Estimated by a model fitted to DFT

| Crystal | Theory | Remark | W_sep [J/m^2] |
|---|---|---|---|
| MoSe2(0001)/ScPdSb(110) interface | estimated r2SCAN+rVV10 | - | 0.57 |
| TaMoN(001)/NiS(11-20) interface | estimated r2SCAN+rVV10 | - | 1.7 |
| MoB2(01-12)/YF3(010) interface | estimated r2SCAN+rVV10 | this method failed a lab check: work of separation | 0.67 |
| Pm-3n Nb3Au(110) on Fm-3m Th(111) | estimated r2SCAN+rVV10 | - | 3.3 |
| Zn(0001)/V2MoO8(010) interface | estimated r2SCAN+rVV10 | this method failed a lab check: work of separation | 0.89 |
| Ir2P(111)/LaNbO4(22-1) interface | estimated r2SCAN+rVV10 | this method failed a lab check: work of separation | 1.14 |
| NbSb2(001)/Nb2C(100) interface | estimated r2SCAN+rVV10 | - | 4.15 |
| Ru7B3(10-10)/SrCaSi(100) interface | estimated r2SCAN+rVV10 | this method failed a lab check: work of separation | 2.61 |
| film of NiAl(110) on polar orthorhombic hafnia-type HfO2(110) | estimated r2SCAN+rVV10 | this method failed a lab check: a work of adhesion's change between two substrates | 1.74 |
| film of Cu3Au(111) on BaO(110) | estimated r2SCAN+rVV10 | this method failed a lab check: a work of adhesion's change between two substrates | 1.13 |
| BaAg5(0001)/tetragonal HfO2(100) interface | estimated r2SCAN+rVV10 | this method failed a lab check: work of separation | 1.3 |
| OsSb2(101)/MoSe2(0001) interface | estimated r2SCAN+rVV10 | - | 0.44 |